SrIrF6 (Fm-3m); ML-DFT-r2SCAN; predicted least direct gap slope with log volume 0.50 eV